Q: What does ML-r2SCAN+U give for a neutral O vacancy defect (v_O) in nickel(II) tellurite (P6_3, no. 173) (O-rich)?
A: The formation energy is 3.10 eV.

Q: What does ML-r2SCAN+U give for a neutral Ta vacancy in Ba3CuTa2O9 (C2/m) (Ta-rich)?
A: The formation energy is 14.33 eV.

Task: estimate the ML-r2SCAN+U result for a neutral O vacancy defect (v_O) in O8W3 (Pbam, no. 55) (O-rich).
Answer: formation energy 4.98 eV

Q: What does ML-DFT-r2SCAN give for a neutral Al vacancy defect (v_Al) in Al12Ta (Im-3, no. 204) (Al-rich)?
A: The formation energy is 1.23 eV.

Q: What does ML-DFT-r2SCAN give for a neutral Co vacancy defect (v_Co) in CoFeMg2 (P4/mmm, no. 123) (Co-rich)?
A: The formation energy is 0.54 eV.

Q: What does ML-DFT-r2SCAN give for a neutral Tl vacancy defect (v_Tl) in Ir5K2Se10Tl3 (Imm2, no. 44) (Tl-rich)?
A: The formation energy is 0.87 eV.

Q: What does ML-DFT-r2SCAN give for a neutral Sc vacancy in Sc4Au3Si (Pmm2) (Sc-rich)?
A: The formation energy is 2.58 eV.

Q: What does ML-r2SCAN+rVV10 give for a neutral Te vacancy defect (v_Te) in ordered Mg0.25Cd0.75Te (P-43m, no. 215) (Te-rich)?
A: The formation energy is 3.01 eV.

Task: estimate the ML-DFT-r2SCAN result for a neutral Fe vacancy defect (v_Fe) in FeMo8 (I4/mmm, no. 139) (Fe-rich).
Answer: formation energy 2.24 eV

Q: What does ML-DFT-r2SCAN give for a neutral O vacancy in InAgTiO4 (P4/nmm) (O-rich)?
A: The formation energy is 3.27 eV.

Task: estimate the ML-r2SCAN+U result for a neutral F vacancy in CsRbBaCdF6 (P21/c) (F-rich).
Answer: formation energy 5.36 eV

Task: estimate the ML-DFT-r2SCAN result for a neutral Te vacancy defect (v_Te) in ordered BaZn0.75Cd0.25Te0.75Se1.25 (Pnma, no. 62) (Te-rich).
Answer: formation energy 2.54 eV